Machine-learning estimates, not calculations

Q: What does estimated r²SCAN+rVV10 give for Pnma Ni3B(001) on Pnma ZrPtGe(001)?
A: The work of separation is 3.9 J/m².

Q: What does estimated r²SCAN+rVV10 give for cubic HfMo2(100) on rhombohedral BaTiO3(11-20) (remark: this method failed a lab check: work of separation)?
A: The work of separation is 2.1 J/m².

Task: estimate the estimated r²SCAN+rVV10 result for hexagonal MoN(11-20) on hexagonal Pt2B(0001).
Answer: work of separation 3.3 J/m²

Q: What does estimated r²SCAN+rVV10 give for tetragonal CaGeN2(001) on tetragonal Sr3Ti2O7(001)?
A: The work of separation is 1.8 J/m².

Q: What does estimated r²SCAN+rVV10 give for orthorhombic Pd2B(110) on cubic HfRu(110)?
A: The work of separation is 3.6 J/m².

Q: What does estimated r²SCAN+rVV10 give for hexagonal Ru2B3(10-12) on cubic LiF(100) (remark: this method failed a lab check: work of separation)?
A: The work of separation is 0.7 J/m².

Task: estimate the estimated r²SCAN+rVV10 result for I4/mcm Hf2Ge(112) on P6/mmm TiB2(0001).
Answer: work of separation 5.1 J/m²

Task: estimate the estimated r²SCAN+rVV10 result for rhombohedral Ni3C(01-12) on rhombohedral Fe2O3(0001) (remark: this method failed a lab check: work of separation).
Answer: work of separation 2.8 J/m²